Machine-learning estimates, not calculations

* monoclinic hafnium oxide (P2_1/c, monoclinic), nearest-neighbor Cr_{i}–Sc_{Hf} pair: ML-HSE complex binding energy for E_F at midgap (energy cost of separating the pair) 0.79 eV
* wurtzite GaN (P63mc), F on N's site next to Na on Ga's site: ML-predicted HSE complex binding energy for E_F at the VBM (energy cost of separating the pair) 1.49 eV